ML estimates for materials that may not exist (not simulated directly)

β-Al0.75Ga1.25O3/β-Al0.5In0.25Ga1.25O3 interface, pseudomorphic on β-Al0.5Ga1.5O3(001) by an ML model of a dielectric-dependent hybrid + spin-orbit coupling (remark: this method failed a lab check) → electron barrier from the first layer into the second -0.49 eV
GaAs/Cd0.25Mg0.75S interface, pseudomorphic on In0.3125Al0.6875P(001) by ML-HSE06 + spin-orbit coupling (remark: this method failed a lab check) → hole barrier from the first layer into the second 2.19 eV
tuite (Ca3(PO4)2), interstitial H (H_i), in the growth that favours it most by ML-r2SCAN with HSE06 band edges (remark: further charges may be stable) → formation energy with Fermi level in mid gap 1.93 eV
RuWO4 in C2/m, (201) surface by ML-r2SCAN+rVV10 → work function 5.28 eV
Tutton salt Tl2Mn(SO4)2·6H2O, (111) surface plane, from the bulk band edges by ML-r2SCAN+U → ionization potential 5.60 eV
rhombohedral barium zinc oxide BaZn2O3 in R3 by ML-r²SCAN → estimated band gap 2.24 eV
C54 RuAl2(001) on cubic SrZrO3(110) by ML-r2SCAN+rVV10 (remark: this method failed a lab check) → work of separation 1.62 J/m²
melt-quenched amorphous niobium tungsten oxide (W/(Nb+W) = 0.17) by ML-r2SCAN+rVV10 (remark: a learned potential made the glass) → density 4.21 g/cm³
melt-quenched amorphous SiSrYON (19.2 at.% Si, 14.8 at.% Sr, 9.6 at.% Y, 33.8 at.% O and 22.5 at.% N) by ML-r²SCAN (remark: a learned potential made the glass) → formation energy -2.47 eV/atom
kesterite Ag2ZnGeSe4, Sr atom occupying an Ag lattice site (SrAg) by ML-HSE06 (remark: further charges may be stable) → transition level above valence band (+1/0) 1.26 eV
Ti3In2Te2 in R-3m by ML-r²SCAN → formation energy -0.47 eV/atom
rhombohedral Ge4As2Te7(0001)/tetragonal BaMoO4(112) heterointerface by ML-r2SCAN+rVV10 with HSE06 band edges → valence offset (film less substrate) 3.61 eV
tetragonal sodium beryllium aluminum telluride NaBe2AlTe4 in I-42m, Al antisite on the Be site (AlBe) by ML-HSE06 (remark: further charges may be stable) → transition level above valence band (+1/0) 2.23 eV
Ni2B/AlGaAs2(001) contact by ML-r²SCAN → interface energy 1.36 J/m²
orthorhombic intermetallic CaPdIn in Pnma by ML-r²SCAN → estimated band gap 0.00 eV
TaSe2 bilayer by ML-r2SCAN+rVV10 (remark: this method failed a lab check) → work of separation 0.359 J/m²
CaHf0.5Ti0.5O3/NaNbO3 interface, pseudomorphic on SrTiO3(001) by an ML model of a dielectric-dependent hybrid + spin-orbit coupling (remark: this method failed a lab check) → electron barrier from the first layer into the second -1.40 eV
In0.5Ga0.5P/Al0.0625Ga0.9375As interface, pseudomorphic on GaAs(001) by ML-HSE06 + spin-orbit coupling (remark: this method failed a lab check) → hole barrier from the first layer into the second -0.43 eV
Pa-3 CoS2(100) on Fm-3m Co(100) by ML-r2SCAN+rVV10 (remark: this method failed a lab check) → work of separation 2.24 J/m²
SrLuCuS3 in Cmcm, (130) surface, from the bulk band edges by ML-HSE06 → ionization potential 4.68 eV
monoclinic strontium magnesium nickel oxide Sr5Mg5Ni10O26 in P2 by ML-r2SCAN+U (remark: without LO-TO splitting) → highest zone-center phonon 711 cm-1
La2UO6 in P4332 by ML-r²SCAN → formation energy -3.69 eV/atom
Al0.375Ga0.625As0.4375P0.5625/In0.1875Al0.8125As on GaAs(001) by ML-HSE06 + spin-orbit coupling (remark: this method failed a lab check) → electron barrier from the first layer into the second 0.01 eV
monoclinic potassium lanthanum tantalum oxide KLa2TaO6 in C2/m, Ta vacancy (VTa), in the growth that favours it most by ML-r2SCAN with HSE06 band edges (remark: further charges may be stable) → formation energy with Fermi level in mid gap 3.60 eV
InAs/Hg0.0625Mg0.9375S interface, pseudomorphic on Si(001) by ML-HSE06 + spin-orbit coupling (remark: this method failed a lab check) → hole barrier from the first layer into the second 2.48 eV
trigonal strontium magnesium nickel oxide Sr4Mg6Ni5O15 in P-3m1 by ML-r2SCAN+rVV10 → bulk modulus 146 GPa
rhombohedral Co2GePd2O9 in R3c, (11-20) surface plane by ML-r²SCAN → surface energy 1.56 J/m2
orthorhombic Cs2CdGeTe4 in Pca21 by ML-r²SCAN → mean lattice thermal conductivity with one isotope of each element at 300 K by the Boltzmann equation in r2SCAN 0.301 W/(m K)
Ni13BPd4Pt3 in Fdd2 by ML-r²SCAN → bulk modulus 207 GPa
cubic thorium arsenide Th2As3 in I-43d, (110) surface plane by an ML model of the study of adsorption in HSE06+D4 (starting from r2SCAN's structures) → adsorption energy of CH3 by HSE06+D4 0.29 eV
Na(110)–Si-ended La2SiO5(010) (X1 oxyorthosilicate structure) interface by ML-r2SCAN+rVV10 with HSE06 band edges → electron barrier 1.09 eV
orthorhombic BaCuTe2O7 in Ama2 by ML-r²SCAN → mean linear thermal expansion at 300 K 9.8 ppm/K